formula & symmetry & case & functional & remark & result \\
\hline
interface between a-Ta$_{0.9}$Zr$_{0.1}$O$_{1.49}$N$_{0.64}$ and Ge & - & - & ML-r²SCAN with hybrid band edges & a learned potential made the glass; this method failed a lab check & electron barrier 1.1 eV \\
InAl3As4 & Pmn21 & (010) surface & ML-r²SCAN+rVV10 & - & ionization potential 5.4 eV \\
tetragonal BaTiO$_3$(100) on top of anti-Ruddlesden-Popper Ca$_4$P$_2$O(110) & - & - & ML-r²SCAN+rVV10 with HSE06 band edges & - & valence offset (film less substrate) -3.0 eV \\
bilayer SrAl2Se4 & - & - & ML-r²SCAN+rVV10 & this method failed a lab check & work of separation 0.26 J/m² \\
Ag3CuF6 & P21/c & - & ML-r²SCAN & - & shear modulus 12 GPa \\
Ir$_2$Pt$_3$Ga$_2$ & Ibam, No. 72 & (130)-oriented surface & ML-r²SCAN & - & work function 5.1 eV \\
Ta$_3$Lu$_2$Ga$_6$ & Cmmm, No. 65 & (111)-oriented surface & ML-r²SCAN & - & surface energy 1.7 J/m² \\
body-centered tetragonal In(101)/α-GaGeTe(0001) Schottky contact & - & - & ML-r²SCAN+rVV10 with HSE06 band edges & this method failed a lab check & electron barrier 0.2 eV \\
Ga$_5$Ge$_{15}$Si$_6$Te$_{24}$Se$_{50}$ glass (at.%) & - & - & ML-HSE06 & a learned potential made the glass & estimated gap without tail states 1.9 eV \\
Y$_{15}$Si$_6$Sb$_4$Ir$_6$I$_5$N$_4$ & P1, No. 1 & - & ML-r²SCAN & - & estimated band gap 0.0 eV \\
Ba$_2$NbN$_3$ & C2/c, No. 15 & - & ML-r²SCAN & without LO-TO splitting & highest zone-center phonon frequency 895 cm⁻¹ \\
Rh(001)/NaTaO$_3$(120) & - & - & ML-r²SCAN+rVV10 with HSE06 band edges & - & electron barrier 0.8 eV \\